Y3Cu4Ag (R-3m, #166) by ML-DFT-r2SCAN -> plasma frequency 4.05 eV